Estimates from a network trained on simulations for known or invented materials:

* MnTi₆N in C2/m: ML-r²SCAN+rVV10 interband imaginary permittivity ε″ at 5 eV 7.99
* Sr₂ZrGeTe₈Au₄ in Pmm2: ML-r²SCAN+rVV10 interband imaginary permittivity ε″ at 5 eV 8.24
* Ba₄SrSiAl₅ in P6̄m2: ML-DFT-r2SCAN interband imaginary permittivity ε″ at 5 eV 4.39
* HfTiMn4 in F-43m: ML-DFT-r2SCAN interband imaginary permittivity ε″ at 5 eV 9.4
* Pt₂MnZr in P4/mmm: ML-DFT-r2SCAN interband imaginary permittivity ε″ at 5 eV 10.6
* AsTe₃ in Cmcm: ML-r²SCAN+rVV10 interband imaginary permittivity ε″ at 5 eV 1.04
* Au₄Mg₂Y₂La in Cmm2: ML-DFT-r2SCAN interband imaginary permittivity ε″ at 5 eV 6.48
* SnSc₃Dy₃Ge in P3̄m1: ML-DFT-r2SCAN interband imaginary permittivity ε″ at 5 eV 7.76
* La₅SrO₆ in C2/m: ML-DFT-r2SCAN interband imaginary permittivity ε″ at 5 eV 1.71
* CaMnNiGe2 in I-4m2: ML-DFT-r2SCAN interband imaginary permittivity ε″ at 5 eV 8.10
* CaCuGe in P-6m2: ML-DFT-r2SCAN interband imaginary permittivity ε″ at 5 eV 6.12
* Rh₂SrB₂ in Fddd: ML-DFT-r2SCAN interband imaginary permittivity ε″ at 5 eV 5.80